Estimated by a model fitted to DFT

ε-GaSe(0001)/ZnWO₄(110) by ML-predicted r2SCAN+rVV10 -> work of separation 0.3 J/m²
K₂Pt(110)/CuGaS₂(110) by ML-predicted r2SCAN+rVV10 -> work of separation 1.09 J/m²